{"compound": "In0.375Ga0.625As0.5625P0.4375/AlAs1−xPx (x = 0.25) heterojunction grown on InP(001)", "method": "ML-HSE06 + SOC", "remark": "this method failed a lab check", "valence-band edge of the first layer above that of the second layer [eV]": 0.38}
{"compound": "Al0.1875Ga0.8125As0.5625P0.4375/In0.125Ga0.875As0.6875Sb0.3125 on In0.75Al0.25As(001)", "method": "ML-HSE06 + SOC", "remark": "this method failed a lab check", "valence-band edge of the first layer above that of the second layer [eV]": -0.28}
{"compound": "ZrO2–crystalline Ti3HfN4 interface, interfacial oxygen 2 nm⁻²", "method": "ML-r2SCAN meta-GGA", "remark": "a learned potential made the glass; this method failed a lab check", "effective metal work function [eV]": 3.95}
{"compound": "GdMo2SbO9", "space_group": "C2/c", "method": "ML-HSE06 hybrid DFT", "estimated bandgap [eV]": 4.26}
{"compound": "orthorhombic Ca5LaGa6", "space_group": "Cmmm, orthorhombic", "method": "ML-r2SCAN meta-GGA", "bulk modulus B_0 [GPa]": 43.1}
{"compound": "ZrO2–BaY interface", "method": "ML-r2SCAN meta-GGA", "remark": "a learned potential made the glass", "W_sep (unrelaxed) [J m⁻²]": 3.31}
{"compound": "monoclinic CsAlP", "space_group": "C2/m, monoclinic", "system": "(20-1)-oriented surface", "method": "ML-r2SCAN+rVV10", "ionization energy [eV]": 1.58}
{"compound": "Ni2AuAl2Si", "space_group": "P-3m1", "method": "ML-r2SCAN meta-GGA", "G-modulus [GPa]": 56}